Estimates for ideal, clean interfaces

Fd-3m YIr2(111) on Pm-3m ZrIr3(111) / ML-predicted r2SCAN+rVV10 / work of separation: 4.7 J/m²
YGe<sub>3</sub> (001) [Cmcm] grown on Ni (110) [Fm-3m] / ML-predicted r2SCAN+rVV10 / work of separation: 3.5 J/m²
Fm-3m Au(110) on Ima2 Ba2In2O5(100) / ML-predicted r2SCAN+rVV10 (remark: this method failed a lab check: work of separation) / work of separation: 1.7 J/m²
Nb<sub>2</sub>AlC (0001) [P6<sub>3</sub>/mmc] grown on Os (0001) [P6<sub>3</sub>/mmc] / ML-predicted r2SCAN+rVV10 / work of separation: 6 J/m²
Ru<sub>2</sub>B<sub>3</sub> (10-12) [P6<sub>3</sub>/mmc] grown on TaS<sub>2</sub> (0001) [P6<sub>3</sub>/mmc] / ML-predicted r2SCAN+rVV10 / work of separation: 1.6 J/m²
I-4 Zr3Te(100) on Fm-3m BaO(100) / ML-predicted r2SCAN+rVV10 (remark: this method failed a lab check: work of separation) / work of separation: 1.5 J/m²
Pt(111) on NbC(001) (rock salt structure) / ML-predicted r2SCAN+rVV10 (remark: this method has passed no lab check, and failed one on pairs that react) / work of separation: 3.2 J/m²
Sn (100) [I4<sub>1</sub>/amd] grown on ZnSe (100) [F-43m] / ML-predicted r2SCAN+rVV10 (remark: this method failed a lab check: work of separation) / work of separation: 0.5 J/m²
Pd (111) [Fm-3m] grown on SnNb<sub>2</sub>O<sub>6</sub> (100) [C2/c] / ML-predicted r2SCAN+rVV10 (remark: this method failed a lab check: work of separation) / work of separation: 1.4 J/m²
BaGeF<sub>6</sub> (11-20) [R-3m] grown on InAs (110) [F-43m] / ML-predicted r2SCAN+rVV10 / work of separation: 0.2 J/m²
Ru (10-11) [P6<sub>3</sub>/mmc] grown on LaNi<sub>2</sub> (111) [Fd-3m] / ML-predicted r2SCAN+rVV10 / work of separation: 3.6 J/m²
Al(111) on NbO(110) (niobium monoxide structure) / ML-predicted r2SCAN+rVV10 (remark: this method has passed no lab check, and failed one on pairs that react) / work of separation: 2.9 J/m²
La (100) [Fm-3m] grown on CoGe (001) [C2/m] / ML-predicted r2SCAN+rVV10 / work of separation: 3.6 J/m²
HfSiS (001) [P4/nmm] grown on SrTiO<sub>3</sub> (100) [Pm-3m] / ML-predicted r2SCAN+rVV10 (remark: this method failed a lab check: work of separation) / work of separation: 0.5 J/m²
Nb<sub>2</sub>Se (100) [C2/m] grown on AlGaAs<sub>2</sub> (112) [P-4m2] [zincblende (110)] / ML-predicted r2SCAN+rVV10 (remark: this method failed a lab check: work of separation) / work of separation: 1.1 J/m²
Mg<sub>2</sub>PN<sub>3</sub> (100) [Cmc2<sub>1</sub>] grown on Ta<sub>2</sub>O<sub>5</sub> (100) [C2/c] / ML-predicted r2SCAN+rVV10 / work of separation: 2.5 J/m²
Pm-3m PrCd(111) on P4/nmm BiOBr(001) / ML-predicted r2SCAN+rVV10 (remark: this method failed a lab check: work of separation) / work of separation: 1.1 J/m²
InGaN<sub>2</sub> (100) [Pmc2<sub>1</sub>] [wurtzite (11-20)] grown on ThO<sub>2</sub> (110) [Fm-3m] / ML-predicted r2SCAN+rVV10 / work of separation: 1.1 J/m²
Te<sub>4</sub>O<sub>9</sub> (0001) [R-3] grown on SnSe (100) [Pnma] / ML-predicted r2SCAN+rVV10 / work of separation: 0.4 J/m²
SiO<sub>2</sub> (10-11) [P3<sub>2</sub>21] grown on IrAs<sub>3</sub> (110) [Im-3] / ML-predicted r2SCAN+rVV10 / work of separation: 1.7 J/m²
film of Cd (0001) on Ta-terminated TaN (10−11) (tungsten carbide type) / ML-predicted r2SCAN+rVV10 (remark: this method has passed no lab check, and failed one on pairs that react) / work of separation: 2.4 J/m²
ScRh<sub>3</sub> (111) [Pm-3m] grown on PbF<sub>2</sub> (111) [Fm-3m] / ML-predicted r2SCAN+rVV10 (remark: this method failed a lab check: work of separation) / work of separation: 1.3 J/m²
ThSe<sub>2</sub> (100) [Pnma] grown on TiO<sub>2</sub> (100) [P4<sub>2</sub>/mnm] / ML-predicted r2SCAN+rVV10 / work of separation: 0.4 J/m²
Fm-3m Pd(111) on R-3 In6WO12(0001) / ML-predicted r2SCAN+rVV10 (remark: this method failed a lab check: work of separation) / work of separation: 1.3 J/m²
Nb<sub>2</sub>C (011) [Pnma] grown on Cr<sub>3</sub>C<sub>2</sub> (100) [Pnma] / ML-predicted r2SCAN+rVV10 / work of separation: 4.5 J/m²
film of Sc (0001) on rock salt-structured ZrN (001) / ML-predicted r2SCAN+rVV10 (remark: this method has passed no lab check, and failed one on pairs that react) / work of separation: 2.7 J/m²
Pnma Ru2Si(001) on P63/mmc YSF(0001) / ML-predicted r2SCAN+rVV10 (remark: this method failed a lab check: work of separation) / work of separation: 0.6 J/m²
MoN (10-10) [P6<sub>3</sub>mc] grown on ZrRh<sub>3</sub> (100) [Pm-3m] / ML-predicted r2SCAN+rVV10 / work of separation: 4.5 J/m²